# Properties predicted by machine learning for real and hypothetical materials

H impurity in HCP Co at T = 850 K by ML-r2SCAN -> free energy of segregation to grain boundaries -0.16 eV
K impurity in Au at T = 500 K by ML-r2SCAN -> free energy of segregation to grain boundaries -1.00 eV
Ga impurity in Cu at T = 750 K by ML-r2SCAN -> free energy of segregation to grain boundaries -0.22 eV
F impurity in Al at T = 900 K by ML-r2SCAN -> free energy of segregation to grain boundaries -0.72 eV
Br impurity in Al at T = 800 K by ML-r2SCAN -> free energy of segregation to grain boundaries -1.60 eV
Br impurity in Ag at T = 450 K by ML-r2SCAN -> free energy of segregation to grain boundaries -0.57 eV
O impurity in Ag at T = 900 K by ML-r2SCAN -> free energy of segregation to grain boundaries -0.32 eV
P impurity in Pd at T = 850 K by ML-r2SCAN -> free energy of segregation to grain boundaries -1.25 eV
Mn impurity in Al at T = 550 K by ML-r2SCAN -> free energy of segregation to grain boundaries -0.10 eV
Au impurity in Cu at T = 850 K by ML-r2SCAN -> free energy of segregation to grain boundaries -0.32 eV
Sb impurity in Ir at T = 600 K by ML-r2SCAN -> free energy of segregation to grain boundaries -1.05 eV
Sc impurity in Pt at T = 900 K by ML-r2SCAN -> free energy of segregation to grain boundaries -0.11 eV
Au in Cu at 550 K by ML-r2SCAN -> free energy of segregation to grain boundaries -0.33 eV
Ca impurity in Ta at T = 800 K by ML-r2SCAN -> free energy of segregation to grain boundaries -1.16 eV
P impurity in Ti at T = 750 K by ML-r2SCAN -> free energy of segregation to grain boundaries -0.66 eV
Cr impurity in Ag at T = 650 K by ML-r2SCAN -> free energy of segregation to grain boundaries -0.03 eV
Mn in Ta at 700 K by ML-r2SCAN -> free energy of segregation to grain boundaries -0.70 eV
I impurity in Cu at T = 750 K by ML-r2SCAN -> free energy of segregation to grain boundaries -1.27 eV
I impurity in Au at T = 500 K by ML-r2SCAN -> free energy of segregation to grain boundaries -0.73 eV
Zn in Mo at 400 K by ML-r2SCAN -> free energy of segregation to grain boundaries -0.57 eV
Re impurity in Ni at T = 400 K by ML-r2SCAN -> free energy of segregation to grain boundaries -0.16 eV
B in Ni at 900 K by ML-r2SCAN -> free energy of segregation to grain boundaries -1.58 eV
Hf impurity in Ag at T = 650 K by ML-r2SCAN -> free energy of segregation to grain boundaries -0.09 eV
Ti impurity in Ir at T = 600 K by ML-r2SCAN -> free energy of segregation to grain boundaries -0.21 eV
Tc in Al at 650 K by ML-r2SCAN -> free energy of segregation to grain boundaries -0.27 eV
P impurity in Mo at T = 800 K by ML-r2SCAN -> free energy of segregation to grain boundaries -1.77 eV
Hg impurity in Au at T = 700 K by ML-r2SCAN -> free energy of segregation to grain boundaries -0.26 eV
Re in Cu at 800 K by ML-r2SCAN -> free energy of segregation to grain boundaries -0.26 eV
H impurity in Cu at T = 900 K by ML-r2SCAN -> free energy of segregation to grain boundaries -0.19 eV
Au in Cu at 500 K by ML-r2SCAN -> free energy of segregation to grain boundaries -0.33 eV
Hg impurity in Pd at T = 700 K by ML-r2SCAN -> free energy of segregation to grain boundaries -0.22 eV
Ba impurity in Au at T = 850 K by ML-r2SCAN -> free energy of segregation to grain boundaries -1.58 eV